Compound	Symmetry	System	Functional	Remark	Result
Sn₂CaO₃	C2/c, #15	point defect Zn_Sn	ML-r2SCAN with HSE06 band edges	further charges may be stable	transition level ε(0/-) measured from the VBM 1.6 eV
Re(0001) on ReB2(10−10) (rhenium diboride structure)	-	-	ML-r2SCAN+rVV10	this method failed a lab check	work of interfacial separation per unit area 5.4 J/m²
amorphous silicon-carbon-nitrogen-hydrogen (27 at.% Si, 20 at.% C, 17 at.% N and 36 at.% H, mass density 2.728 g cm⁻³)	-	-	ML-r2SCAN+rVV10	a learned potential made the glass	Young's modulus 229 GPa
CuMoTiHf	P4mm, #99	(210) facet	ML-r²SCAN	-	surface energy 2.2 J/m²
Fe₂Mn₂Hg₃Li₅Cs₇Se₁₄	F222, #22	-	ML-HSE06	-	predicted E_gap 2.1 eV
FeNi₃(100) [Pm-3m] contact on La₂O₃(0001) [P-3m1]	-	-	ML-r2SCAN+rVV10 with HSE06 band edges	this method failed a lab check	electron Schottky barrier 1.7 eV
YLa₃O₆	Ia-3, #206	point defect Ni_La	ML-r2SCAN with HSE06 band edges	further charges may be stable	transition level ε(+/0) measured from the VBM 1.2 eV
AgGdS₂	P2₁/c, #14	-	ML-r2SCAN and HSE06	-	static dielectric constant κ 17
Sc2Ta8C13O6	P-4n2	-	ML-r²SCAN	without LO-TO splitting	ω_max(Γ) 1173 cm-1
Ge2MoS7	C2	-	ML-r2SCAN+rVV10	-	electron band mass 1.7 m₀
Ta₃Al₂C(110) [P4₁32] contact on LuN(100) [Fm-3m]	-	-	ML-r2SCAN+rVV10 with HSE06 band edges	this method failed a lab check	electron Schottky barrier -0.2 eV
LuPd(110) [Pm-3m] contact on TiNb₃O₆(11-20) [R-3]	-	-	ML-r2SCAN+rVV10 with HSE06 band edges	this method failed a lab check	electron Schottky barrier 0.5 eV
Ga₂KRbO₄	Pbca, #61	-	ML-r2SCAN+rVV10	-	effective hole mass 9 m₀
ThMg₂O₄	P4/nmm, #129	-	ML-HSE06	-	static dielectric constant κ 22
Zn2SiO4	Pnma	Li on Zn's site	ML-HSE06	further charges may be stable	transition level ε(0/-) measured from the VBM 0.7 eV
Cu(111)/ML TiS₃ junction	-	-	ML-r2SCAN+rVV10	-	unrelaxed interfacial cleavage energy 1.3 J/m²
Au(111) [Fm-3m] contact on SrMnO₃(111) [Pm-3m]	-	-	ML-r2SCAN+rVV10 with HSE06 band edges	this method failed a lab check	electron Schottky barrier 0.4 eV
monolayer PbI2 on Rh(110)	-	-	ML-r2SCAN+rVV10 with HSE06 band edges	this method failed a lab check	electron Schottky barrier 0.9 eV
CaAlGaO4	Cmcm	(010) surface, from the bulk band edges	ML-HSE06	-	IP 8.4 eV
a-Ti₀.₅₆Ta₀.₄₄O₂.₂₂	-	-	ML-r2SCAN with HSE06's shift	a learned potential made the glass; this method failed a lab check	predicted Tauc optical gap 4.2 eV
In₂O₃	Ia-3, #206	point defect Hf_In	an ML model of the study of a defect (r2SCAN, against HSE06's band edges, with one trapped carrier's self-interaction removed)	further charges may be stable	formation energy of the defect with the Fermi level at mid-gap, under growth conditions that favour it -1.7 eV
AlIn₂Sb₃	Imm2, #44	-	ML-r2SCAN and r2SCAN+rVV10	-	electronic contribution to the dielectric constant 13
amorphous Y45Si34Al21 oxynitride with 21% N	-	-	an ML model of a learned potential	-	density 4.0 g/cm³
NiSi2 on H-terminated diamond(111)	-	-	ML-r2SCAN with HSE06 band edges	this method failed a lab check	electron Schottky barrier 4.9 eV
Al(111) on ZrO2(110) (polar orthorhombic hafnia structure)	-	-	ML-r2SCAN+rVV10 with HSE06 band edges	-	electron Schottky barrier 1.3 eV
Mg5Rh2Pt	Pbam	-	ML-r²SCAN	-	predicted E_gap 0.0 eV
AuGa₂ in contact with CdSe(000-1)	-	-	ML-r²SCAN	-	interfacial energy per unit area (γ_int) 0.4 J/m²
Zn3Al2As4	C2/c	Al on Zn's site	ML-HSE06	further charges may be stable	transition level ε(0/-) measured from the VBM 1.3 eV
K₈Hf₃Te₁₄Pb₄	Cc, #9	-	ML-r2SCAN+rVV10	-	static dielectric constant κ 19
Ag₃CsTe₂	C2/m, #12	(20-1) facet	ML-r2SCAN+rVV10	-	surface energy 0.4 J/m²
KBa7Sb3Te3	R3	-	ML-HSE06	-	predicted E_gap 1.8 eV
Fm-3m Ag(100) on Fm-3m CeO2(110)	-	-	ML-r2SCAN+rVV10 with HSE06 band edges	this method failed a lab check	electron Schottky barrier 0.8 eV